Rough figures, taken from calculations and perturbed at random

monoclinic HfO2, C–C complex (C(O)–C(O)); approximate hybrid DFT (HSE06) (remark: a level of C_O–C_O may be missing); pair binding energy (energy cost of separating the pair) for C(O) (q = -2) + C(O) (q = -2) ⇌ (C(O)-C(O)) (q = -4) -0.63 eV
monoclinic ZrO2 (P21/c), N on O's site next to a vacancy of O; approximate hybrid DFT (HSE06); pair binding energy (energy cost of separating the pair) for N(O) (q = -1) + Va(O) (q = 0) ⇌ (N(O)-Va(O)) (q = -1) -0.07 eV
3C-SiC (F-43m), vacancy–B complex (Va(Si)–B(Si)); approximate hybrid DFT (HSE06) (remark: B_Si–v_Si can rearrange into a lower defect; v_Si can rearrange into a lower defect); pair binding energy (energy cost of separating the pair) for B(Si) (q = -1) + Va(Si) (q = 0) ⇌ (B(Si)-Va(Si)) (q = -1) 0.34 eV
zincblende InP (F-43m), Mg–Mg complex (Mg(In)–Mg(In)); approximate hybrid DFT (HSE06); pair binding energy (energy cost of separating the pair) for Mg(In) (q = -1) + Mg(In) (q = -1) ⇌ (Mg(In)-Mg(In)) (q = -2) -0.41 eV
alpha-GaN, O–Li complex (O(N)–Li(Ga)); approximate hybrid DFT (HSE06); pair binding energy (energy cost of separating the pair) for neutral defects 3.82 eV
zincblende GaAs (F-43m), Cu–As complex (Cu(Ga)–As(Ga)); approximate hybrid DFT (HSE06); pair binding energy (energy cost of separating the pair) for As(Ga) (q = +1) + Cu(Ga) (q = -1) ⇌ (As(Ga)-Cu(Ga)) (q = 0) 0.89 eV
2H-MoS2, vacancy–F complex (Va(S)–F(S)); approximate hybrid DFT (HSE06) (remark: F_S–v_S(+1) has its parts in two layers); pair binding energy (energy cost of separating the pair) for F(S) (q = +1) + Va(S) (q = 0) ⇌ (F(S)-Va(S)) (q = +1) 0.35 eV
zincblende CdTe, vacancy–Na complex (Va(Te)–Na(Cd)); approximate hybrid DFT (HSE06); pair binding energy (energy cost of separating the pair) for E_F at midgap 0.77 eV
rutile GeO2 (P42/mnm), As on Ge's site next to interstitial H; approximate hybrid DFT (HSE06); pair binding energy (energy cost of separating the pair) for E_F at midgap -0.49 eV
2H-WS2, vacancy–O complex (Va(S)–O(S)); approximate hybrid DFT (HSE06); pair binding energy (energy cost of separating the pair) for O(S) (q = 0) + Va(S) (q = -1) ⇌ (O(S)-Va(S)) (q = -1) -0.07 eV
α-Al2O3 (R-3c), C on Al's site next to interstitial H; approximate hybrid DFT (HSE06) (remark: C_Al–H_i(-2) has rearranged away from the named sites); pair binding energy (energy cost of separating the pair) for C(Al) (q = -1) + H(i) (q = -1) ⇌ (C(Al)-H(i)) (q = -2) 3.58 eV
ZrHfO4 (Pc), Sc–La complex (Sc(Hf)–La(Zr)), alloy with ordered site occupancy; approximate hybrid DFT (HSE06) (remark: the host may rearrange around La_Zr–Sc_Hf(+2); the host may rearrange around La_Zr(+1); the host may rearrange around Sc_Hf(+1)); pair binding energy (energy cost of separating the pair) for La(Zr) (q = +1) + Sc(Hf) (q = +1) ⇌ (La(Zr)-Sc(Hf)) (q = +2) 0.72 eV